Estimated by a model fitted to DFT

{"formula": "Hf0.5Zr0.5O2 in hafnia's polar orthorhombic form, with Hf and Zr in alternate (001) planes", "case": "Y_Zr-Cr_i pair", "xc": "ML-estimated HSE06", "stabilization energy of the pair in Y_Zr(-1) + Cr_i(-1) → Y_Zr–Cr_i(-2) [eV]": 0.04}